Ag2CdZrTe2Se2 (Fmm2), neutral Se vacancy, Se-rich by ML-r²SCAN+rVV10 -> defect formation enthalpy ΔHf 2.73 eV
Mg₀.₅Ti₀.₅O₁.₂₉N₀.₁₄ deposited on GaN by ML-r²SCAN with hybrid band edges (remark: a learned potential made the glass; this method failed a lab check) -> conduction-band offset ΔEc (Mg₀.₅Ti₀.₅O₁.₂₉N₀.₁₄ relative to GaN) 0.80 eV
tetragonal Sc₄Cu₂Si₅ (#139) by ML-r2SCAN -> predicted electronic band gap 0.00 eV
monolayer PtSe₂/RuAl (110) by ML-r²SCAN+rVV10 with HSE06 band edges (remark: this method failed a lab check) -> electron injection barrier 1.11 eV
triclinic C₃H₄KN₉O₃ (#2), (0 1 0) surface plane, from the bulk band edges by ML-r²SCAN+U -> ionization energy 6.24 eV
orthorhombic Sr₃Pd₂Cu₃ (#63) by ML-r2SCAN -> predicted electronic band gap 0.00 eV
tetragonal yttrium arsenate (YAsO₄) (#141), substitutional F on the O site, under the most favorable growth conditions for the defect by ML-r²SCAN with HSE06 band edges (remark: further charges may be stable) -> defect formation energy with EF halfway between the VBM and CBM 1.27 eV
orthorhombic Mg₂O₃ (#58), Se interstitial by an ML model of the study of a defect (r²SCAN, against HSE06's band edges) (remark: further charges may be stable) -> energy of formation of the defect with the Fermi energy at the gap centre, in the growth limit that favours it 6.26 eV
Hf2BN (Cmcm), neutral N vacancy, N-rich by ML-r2SCAN -> defect formation enthalpy ΔHf 3.82 eV
PbCu16B15Se32 (I-4) by ML-r2SCAN -> formation enthalpy -0.18 eV/atom
Fd-3m Si(100) on P6/mmm Li3N(11-20), fit 2 by ML-r²SCAN+rVV10 with HSE06 band edges -> valence band lineup (Si measured from Li₃N) 1.20 eV
Zn₀.₁₈₇₅Cd₀.₈₁₂₅Se/Ge₀.₈₇₅Sn₀.₁₂₅ heterojunction on InP(001) by ML-HSE06+SOC (remark: this method failed a lab check) -> valence band lineup (Zn₀.₁₈₇₅Cd₀.₈₁₂₅Se measured from Ge₀.₈₇₅Sn₀.₁₂₅) -1.37 eV